TcHg2I3Br4 (Pmmn, #59) by ML-r²SCAN+rVV10 → hole effective mass mh* 2.4 m₀
Hf5Mg3Ge2Ir5 (C2/m), (10-1) surface by ML-r²SCAN → γ_surf 1.6 J/m2
KPbTiTaO6 (R3m) by ML-r²SCANh (remark: without LO-TO splitting) → maximum zone-center phonon frequency (no LO-TO splitting) 881 cm-1
NiSi2 on AlGaN2(0001) by ML-r²SCAN → areal energy density of the interface 1.2 J/m2
Al5C3N(0001) (P6_3/mmc) on Si(111) (Fd-3m) by ML-r²SCAN+rVV10 (remark: this method failed a lab check) → work of separation 1.4 J/m2
SrAl2GeO6 (C2/c) by ML-HSE06 → ion-clamped dielectric constant 2.7
film of ZrB2 on O-terminated diamond(110) by ML-r²SCAN with HSE06 band edges (remark: this method failed a lab check) → n-type SBH 3.2 eV
film of ScIr2 on InP(001) by ML-r²SCAN with HSE06 band edges (remark: this method failed a lab check) → n-type SBH 0.2 eV
amorphous La9S58Se33 by ML-r²SCAN+rVV10 (remark: a learned potential made the glass) → mass density 3.3 g cm⁻³
a-Al24.7Zr11Sc10.1O14.7N39.6 by ML-r²SCAN with HSE06's shift (remark: a learned potential made the glass; this method failed a lab check) → predicted Tauc gap 3.4 eV
Fm-3m KI(100) on Fm-3m CaF2(111) by ML-r²SCAN+rVV10 with HSE06 band edges → valence band lineup (KI measured from CaF2) 3.6 eV
(0001)-oriented HfZrSnC surface (P6_3/mmc, #194) by an ML model of the study of adsorption in HSE06 (starting from r²SCAN's structures) → ΔE_H* (HSE06) -1.6 eV